crystal & functional & remark & work of separation W$_{sep}$ [J/m^2] \\
\hline
TiAl (101) deposited on TiSi$_{2}$ (010) (C49 type) & ML-r2SCAN+rVV10 & this method failed a lab check & 3.38 \\
Sn (100) deposited on matlockite-structured BiOCl (001) & ML-r2SCAN+rVV10 & this method failed a lab check & 0.30 \\
Ru (0001) deposited on Fe2P-structured Pd$_{2}$Si (0001) & ML-r2SCAN+rVV10 & this method failed a lab check & 3.68 \\
Ir (001) deposited on TaN-ended ε-Fe2N-structured Ta$_{2}$N (10$\bar{1}$1) & ML-r2SCAN+rVV10 & this method failed a lab check & 4.43 \\